Learned estimates of DFT results (not first-principles results).

With ML-r2SCAN+rVV10 with HSE06 band edges, we obtain for tetragonal Ca₄As₂O(101) deposited on tetragonal BiOF(001) a VBO (Ca₄As₂O relative to BiOF) of 3.53 eV.
With ML-r2SCAN+rVV10 with HSE06 band edges, we obtain for cubic SrF₂(111) deposited on rhombohedral SrZrN₂(101̄4) a VBO (SrF₂ relative to SrZrN₂) of -5.88 eV.